Surrogate-model predictions

formula, space group, case, method, remark, result
zinc-blende SiGe, #216, "Bi–P defect pair (Bi_Ge–P_Si), an ordered alloy", surrogate HSE, shallow levels aren't counted, (+/0) defect level above the top of the valence band 0.69 eV
2H-MoS2, P63/mmc, Mg on Mo's site next to interstitial Be, surrogate HSE, shallow levels aren't counted, (0/−) defect level above the top of the valence band 0.65 eV
zinc-blende ZnSe, F-43m, Li on Zn's site next to Y on Zn's site, surrogate HSE, -, pair binding energy for Fermi energy at the valence band edge (positive means attraction) 0.43 eV
monoclinic HfO2, P21/c, interstitial Cu next to interstitial Ni, ML-predicted HSE, -, pair binding energy for (Cu_i–Ni_i)′ from Cu_i′ + Ni_i^{×} (positive means attraction) 0.7 eV
hexagonal La2O3, #164, Hf–Cr defect pair (Hf_La–Cr_i), ML-HSE, shallow levels aren't counted, (+/0) defect level above the top of the valence band 4.57 eV
α-quartz SiO2, #154, Sc–Sn defect pair (Sc_Si–Sn_Si), estimated HSE, -, pair binding energy for (Sc_Si–Sn_Si)^{×} from Sc_Si^{×} + Sn_Si^{×} (positive means attraction) 0.2 eV
β-Ga2O3, C2/m, Mo on Ga's site next to interstitial O, ML-predicted HSE, shallow levels aren't counted, (+/0) defect level above the top of the valence band 2.63 eV
AlN (aluminum nitride), #186, "B_i diffusion, wurtzite, q=+1", ML-estimated HSE, -, migration barrier 1.34 eV